# Machine-learning estimates (not calculations)

Sc4CuAu (C2); ML-DFT-r2SCAN; imaginary dielectric function ε_2 (interband only) at 3 eV 9
CuNiSrSi (P-6m2, no. 187); ML-DFT-r2SCAN; imaginary dielectric function ε_2 (interband only) at 3 eV 5.6
Te7GaCu4 (C2/m); ML-DFT-r2SCAN; imaginary dielectric function ε_2 (interband only) at 3 eV 7.4
Co9Y2LaGe9 (P3m1, no. 156); ML-DFT-r2SCAN; imaginary dielectric function ε_2 (interband only) at 3 eV 13